This document contains no calculations or measurements, only machine-learned estimates of what each named method would give. Some random noise has been added.

In the case of tetragonal zirconia-type ZrO2(101) covered first with C at a coverage of 0.78 ML and then with Ta(110) (remark: not checked against measurements), the work of separation (relaxed, with the impurity staying on whichever surface gives the lower energy) from estimated r2SCAN is 0.1 J/m2.
Method: estimated HSE06; property: association energy (energy released on pairing, with all species neutral); structure: a pair of adjacent defects in Ge comprising an interstitial Mn atom and Y substituting for Ge; value: 1.9 eV.
With estimated r2SCAN, the interface segregation energy (lowest-energy interface site minus semiconductor bulk site) for the S-on-Si substitution where Er3Si5 (AlB2 type with ordered vacancies) meets Si(110) (remark: an idealized interface) is about -4.2 eV.
Next is one Pd atom in place of a host Ge atom adjacent to Nb occupying one Ge site in SiGe (F-43m), where estimated HSE06 puts the binding energy (separated minus paired, all defects neutral) at about 1.5 eV.
Here the defect-pair binding energy for Sc occupying one Ge site immediately neighbouring an interstitial Ni atom in SiGe (remark: all defects neutral) is given by estimated HSE06 as about 3.10 eV.
Density functional theory with estimated HSE06 puts the complex binding energy (sum of the two neutral formation energies minus that of the neutral pair) for the Pd_i defect adjacent to one Fe atom in an interstitial position in silicon at about 1.4 eV.
Question: For interstitial F and Cr at a site normally held by B on neighbouring sites in zinc-blende BAs, what is the binding energy (energy released when two neutral defects form a neutral pair) in estimated HSE06? Answer: 1.19 eV.
For Zr at a site normally held by Al directly beside a single Pd atom replacing Al in AlAs (F-43m), the estimated HSE06 neutral complex binding energy is 0.83 eV.
For the relaxed film-substrate work of separation for the AgMg(110)/rhombohedral MoB2-type MoB2(10-14) interface after the addition of 0.17 ML of N (remark: not checked against measurements), the estimated r2SCAN value is 2.00 J/m2.
Estimated defect-pair binding energy (all species neutral, positive for attraction) for Y on a host lattice site next to a single Pd atom replacing Si in Si (Fd-3m) (estimated HSE06): 2.3 eV.
Method: estimated r2SCAN; property: energy of segregation (dopant at the optimal interface site minus dopant in the semiconductor); structure: one Cl atom in an interstitial position at the boundary between SiGe(110) and a film of Li (remark: an idealized interface); value: about -4.80 eV.
For the pair binding strength (energy by which the neutral pair lies below its separate neutral constituents) of the first-neighbour pair formed by Sn at a site normally held by Si and one Pd atom in an interstitial position in silicon, estimated HSE06 yields 0.2 eV.
With estimated r2SCAN, the work of separation for the Mo(110)/polar orthorhombic hafnia-type ZrO2(210) stack with F at an areal density of 12.1 nm^-2 between the layers (remark: not checked against measurements) is about 0.8 J/m².
According to estimated HSE06, the binding energy for the nearest-neighbour pair of H on the Si sublattice and the Ta_i defect in silicon (remark: all defects neutral) equals 3.0 eV.
We consider Al at an interstitial site directly beside Nb at an interstitial site in orthorhombic Si2N2O, for which the estimated HSE06 binding energy (neutral pair relative to its separate neutral parts, positive if bound) is 2.1 eV.
The short answer is that the estimated r2SCAN+rVV10 relaxed adhesion energy (work per area to split the interface, minimized over which surface keeps the impurity) for the CuPd(110)/WO2(100) (tugarinovite structure) junction incorporating 4.5e14 atoms/cm² of O (remark: this method has passed no lab check, and failed one on pairs that react) is 1.2 J/m2.
For Be occupying one Si site at the interface that Si(111) forms with PdCoO2 (remark: an idealized interface), estimated r2SCAN gives the interfacial segregation energy (energy at the preferred interface site, taking the semiconductor interior as zero) as about -2.4 eV.
According to estimated HSE06, the defect binding energy (pair and separate parts all uncharged, positive means bound) for zinc-blende CdTe containing P substituting for Te and a single Mo interstitial as nearest neighbours equals 1.6 eV.
